These calculated values have been blurred a little, so none is exact

We ran approximate HSE on C replacing S adjacent to Nb replacing Mo (C_S–Nb_Mo) in 2H-MoS2 and found that its binding energy of the complex (> 0 is attractive) for Fermi energy at the conduction band edge is -0.67 eV.
When a W monovacancy (V_W) in 2H-WS2 [P6_3/mmc] is calculated with approximate HSE, the (−1/−2) charge transition level above the VBM is 0.92 eV.
We ran approximate HSE on a substitutional Pt impurity adjacent to a H interstitial defect (Pt_Si–H_i) in diamond cubic Si [Fd-3m] and found that its acceptor ionization energy (0/−1) is 0.84 eV.
We ran approximate HSE on Mg on Si's site next to interstitial F in 4H-SiC [P63mc] and found that its (−1/−3) charge transition level below the CBM is 0.71 eV.
We ran approximate HSE on Mo migration by the interstitial mechanism in CaF2 [Fm-3m] (fluorite-type, charge +2) (remark: r2SCAN's barrier changed by -0.50 eV from the smaller supercell to the larger, so it may not be converged in the cell's size; The program warned of excitonic_instability at the lowest form or on the highest hop, so an electronic state may not be the lowest; At the highest saddle the closed shell isn't the lowest electronic state; If the spin changes on the way, to 2 unpaired electrons, the barrier in r2SCAN in the smaller cell could be as low as 3.77 eV; If the spin changes on the way, to 4 unpaired electrons, the barrier in r2SCAN could be as low as 2.74 eV; If the spin changes on the way, to 4 unpaired electrons, the barrier in HSE06 could be as low as 2.74 eV) and found that its E_m (3D) is 3.66 eV.
We ran approximate r²SCAN on Co migration by the interstitial mechanism in BAs [F-43m] (zinc-blende, charge 0, unpaired electrons: 1) and found that its E_m (3D) is 1.19 eV.
We ran approximate r²SCAN on the Mn–vacancy pair moving on the Co sublattice in fluorite-type CoSi2 (remark: The search reached its limit of time before it had tried every likely hop, so a lower path is likelier than usual) and found that its energy barrier for migration in at least the [0 1 1] direction is 2.51 eV.
When Sc on Hf's site next to Ti on Hf's site in monoclinic HfO2 [P21/c] is calculated with approximate HSE, the binding energy of the complex (> 0 is attractive) for Sc_Hf⁻¹ + Ti_Hf⁻¹ ⇌ (Sc_Hf–Ti_Hf)⁻² is -0.57 eV.
We ran approximate HSE on Hf on Al's site next to a vacancy of O in α-Al2O3 [R-3c] and found that its binding energy of the complex (> 0 is attractive) for neutral defects is 1.94 eV.
When F on N's site next to Mg on Ga's site in wurtzite GaN [P63mc] is calculated with approximate HSE, the (+1/−1) charge transition level above the VBM is 2.82 eV.
We ran approximate HSE on the In–vacancy pair moving on the Ge sublattice in diamond-cubic Ge (-1 charge state) (remark: At the lowest form or the saddle a carrier is only weakly bound, and spreads over much of the supercell) and found that its E_m (3D) is 1.48 eV.
We ran approximate r²SCAN on migration of the F interstitial in tetragonal SnO (-1 charge state) and found that its E_mig within the (0 0 1) plane is 0.1 eV.